Estimates, from a fitted model

For each compound: ML-estimated thermal conductivity [W m⁻¹ K⁻¹]; ML-estimated Debye temperature θ_D [K]; ML-estimated volume per atom [Å³/atom]; ML-estimated heat of formation [eV atom⁻¹]; ML-estimated shear modulus [gigapascals]
Tl3Te3As | 0.37 98 32.5 -0.22 5.7
potassium calcium trifluoride [Pm-3m, cubic] | 4.4 420 16.84 -3.73 28
HfS1.98O0.02 | 7.0 230 22.2 -1.79 27
Zr1.9Lu0.1P | 6.2 350 18.88 -1.22 72
ZnSi4C3N10 | 7.3 520 14.16 -0.60 34
MgMn2CoSe2O10 | 2.2 410 12.61 -1.60 40
La2NiC | 2.4 220 22.2 -0.35 25
Na2MoO2Cl4 | 1.0 200 21.9 -1.74 8
HfSe5 | 3.4 160 25.6 -0.74 13
Sr4La3GdO10 | 1.1 370 16.87 -3.45 52
Ta2Pb2O7 | 1.8 320 14.11 -2.43 61
Rb4Ti2NbO4F9 | 1.0 270 16.40 -3.23 19
BeTaSe3 | 3.6 210 20.4 -0.92 25
Mg2Ge0.96Si0.04 | 5.0 490 21.7 -0.36 47
Ca0.6Sr0.4WO4 | 2.9 330 13.47 -2.80 38
Zr3Mn3P4 | 6.9 470 15.21 -1.09 90